Q: What does ML-r²SCAN give for AgPt5S8 (space group F-43m)?
A: The interband ε2 (1.25 eV) is 11.1.

Q: What does ML-r²SCAN give for Zn6P2Pd9Pt6 (space group C2/m)?
A: The interband ε2 (1.25 eV) is 33.1.

Q: What does ML-r²SCAN give for Zr2PdZn (space group P4/mmm)?
A: The interband ε2 (1.25 eV) is 29.9.

Q: What does ML-r²SCAN give for Ba6NaLa2Zn2 (space group P-1)?
A: The interband ε2 (1.25 eV) is 23.6.

Task: estimate the ML-r²SCAN result for HfFe6Ge4Si2 (space group P6/mmm).
Answer: interband ε2 (1.25 eV) 31.3

Q: What does ML-r²SCAN give for U6Sn4Sb3PdS6 (space group F222)?
A: The interband ε2 (1.25 eV) is 21.3.

Task: estimate the ML-r²SCAN result for Y3Pd8Ag (space group R3m).
Answer: interband ε2 (1.25 eV) 28.6

Task: estimate the ML-r²SCAN result for Y3Mg7Pt2 (space group R-3m).
Answer: interband ε2 (1.25 eV) 19.4

Task: estimate the ML-r²SCAN result for Ni2Rh2Ir (space group C2/m).
Answer: interband ε2 (1.25 eV) 66

Task: estimate the ML-r²SCAN result for ZrTi2Co3 (space group P4/mmm).
Answer: interband ε2 (1.25 eV) 17.7

Q: What does ML-r²SCAN give for Ca4Mn8Si2P3 (space group Pmmm)?
A: The interband ε2 (1.25 eV) is 16.9.

Q: What does ML-r²SCAN give for LaCu3Ga2 (space group I4/mmm)?
A: The interband ε2 (1.25 eV) is 21.7.

Task: estimate the ML-r²SCAN result for Sr2NiZn3 (space group Pmm2).
Answer: interband ε2 (1.25 eV) 18.2

Task: estimate the ML-r²SCAN result for CaNi3Si (space group I4mm).
Answer: interband ε2 (1.25 eV) 33.5

Q: What does ML-r²SCAN give for YZn3Au2 (space group P6/mmm)?
A: The interband ε2 (1.25 eV) is 21.8.

Task: estimate the ML-r²SCAN result for SrNi6O6 (space group Immm).
Answer: interband ε2 (1.25 eV) 8.8

Q: What does ML-r²SCAN give for LaCo2Pd (space group R-3m)?
A: The interband ε2 (1.25 eV) is 28.7.

Task: estimate the ML-r²SCAN result for Sr2IrSi3 (space group Fmmm).
Answer: interband ε2 (1.25 eV) 17.6

Q: What does ML-r²SCAN give for Y2Zn3Ge (space group R-3m)?
A: The interband ε2 (1.25 eV) is 25.7.

Task: estimate the ML-r²SCAN result for Rh3RuCr3 (space group P-43m).
Answer: interband ε2 (1.25 eV) 56.4

Task: estimate the ML-r²SCAN result for LiSc2CuPd6Au6 (space group Cm).
Answer: interband ε2 (1.25 eV) 24.3

Q: What does ML-r²SCAN give for HfY2ZrN4 (space group P2/m)?
A: The interband ε2 (1.25 eV) is 1.54.

Q: What does ML-r²SCAN give for Y3Zr2In2Ag3Pt2 (space group Pmmm)?
A: The interband ε2 (1.25 eV) is 25.1.

Task: estimate the ML-r²SCAN result for LaPd5Si (space group P4/mmm).
Answer: interband ε2 (1.25 eV) 18.0